Surrogate-model predictions

crystal; functional; interface separation energy [J/m²]
orthorhombic YCuS2(100)/B1 MgO(100) stack; ML-predicted r²SCAN+rVV10; 0.39
P-3m1 Ta2C(01-11) on Fm-3m Au(100); ML-predicted r²SCAN+rVV10; 3.3